Surrogate-model predictions

Crystal & Symmetry & Case & Method & Remark & Result \\
\hline
rutile TiO₂ & P4₂/mnm, #136 & Nb–Co defect pair (Nb_Ti–Coᵢ) & ML-estimated HSE06 & shallow levels aren't counted & transition level above valence band (+2/+1) 3.05 eV \\
monoclinic Ga₂O₃ & - & N–Y defect pair (N_O–Y_Ga) & ML-HSE06 & shallow levels aren't counted & transition level below conduction band (+1/0) 2.41 eV \\
cassiterite (SnO₂) & - & F–S defect pair (F_O–S_O) & surrogate HSE06 & - & binding energy (positive if they attract) (Fermi level at the valence band's top) -1.29 eV \\
wurtzite GaN & - & F–Ga defect pair (Fᵢ–Gaᵢ) & ML-predicted HSE06 & - & binding energy (positive if they attract) (between neutral defects) 3.63 eV \\
hexagonal La₂O₃ & P-3m1, #164 & C–vacancy defect pair (C_La–v_O) & surrogate HSE06 & shallow levels aren't counted & transition level above valence band (+4/+3) 0.44 eV \\
ordered crystalline ZnGaInO₄ & - & migration of the vanadium interstitial, 3+ charge state & surrogate r2SCAN & - & migration barrier 1.16 eV \\
ordered zinc-blende Si₀.₅Ge₀.₅ & - & migration of the C interstitial, 2- charge state & surrogate r2SCAN & - & migration barrier 0.83 eV \\
sinoite (Si₂N₂O) & - & N–Sr defect pair (N_O–Sr_Si) & ML-estimated HSE06 & shallow levels aren't counted & transition level above valence band (0/-1) 2.21 eV \\
monoclinic HfO₂ & P2₁/c, #14 & B–C defect pair (B_Hf–C_Hf) & surrogate HSE06 & shallow levels aren't counted & transition level below conduction band (+1/0) 4.71 eV \\
diamond cubic Si & - & Ge–Pd defect pair (Ge_Si–Pd_Si) & ML-estimated HSE06 & shallow levels aren't counted & transition level above valence band (+2/+1) 0.02 eV \\
fluorite-type NiSi₂ & - & Si-vacancy-assisted migration of Si-site Ga & estimated r2SCAN & - & migration barrier 1.74 eV \\
2H-AlN & - & Ge–Sn defect pair (Ge_Al–Sn_Al) & surrogate HSE06 & shallow levels aren't counted & transition level above valence band (+2/0) 3.91 eV \\
4H-SiC & - & migration of the Be interstitial, neutral charge state & ML-predicted HSE06 & - & migration barrier 1.78 eV \\
cubic BAs & F-43m, #216 & Ge–Sn defect pair (Ge_B–Sn_B) & surrogate HSE06 & - & binding energy (positive if they attract) (Ge_B(+1) + Sn_B(+1) → Ge_B–Sn_B(+2)) -0.64 eV \\
zircon-type ZrSiO₄ & - & In–Y defect pair (In_Si–Y_Zr) & ML-predicted HSE06 & shallow levels aren't counted & transition level above valence band (0/-1) 0.61 eV \\
zinc-blende AlAs & - & Sb–Sc defect pair (Sb_Al–Sc_Al) & ML-estimated HSE06 & shallow levels aren't counted & transition level above valence band (+1/0) 1.3 eV \\
C & Fd-3m, #227 & Cu–Ni defect pair (Cuᵢ–Niᵢ) & ML-HSE06 & shallow levels aren't counted & transition level above valence band (-1/-2) 5.18 eV \\
corundum (Al₂O₃) & - & Re–Sb defect pair (Re_Al–Sb_Al) & estimated HSE06 & shallow levels aren't counted & transition level above valence band (-1/-2) 6.87 eV \\
zinc-blende GaAs & - & As-vacancy-assisted migration of As-site S, 1- charge state & ML-predicted HSE06 & - & migration barrier 2.62 eV \\
baddeleyite (ZrO₂) & - & Al–Zn defect pair (Al_Zr–Zn_Zr) & ML-HSE06 & - & binding energy (positive if they attract) (Al_Zr(0) + Zn_Zr(0) → Al_Zr–Zn_Zr(0)) 1.29 eV \\
molybdenite (MoS₂) & P6₃/mmc, #194 & Se–Zn defect pair (Se_S–Zn_Mo) & ML-HSE06 & shallow levels aren't counted & transition level above valence band (-2/-3) 1.15 eV \\
zinc-blende CdTe & - & migration of the N interstitial, 1- charge state & estimated HSE06 & - & migration barrier 1.08 eV \\
zircon-type HfSiO₄ & - & Ta–Ta defect pair (Ta_Si–Ta_Si) & estimated HSE06 & shallow levels aren't counted & transition level above valence band (0/-1) 5.73 eV \\
zinc-blende ZnS & F-43m & Cl on S's site next to Y on Zn's site & estimated HSE06 & - & binding energy (positive if they attract) (Cl_S(+1) + Y_Zn(-1) → Cl_S–Y_Zn(0)) 0.93 eV \\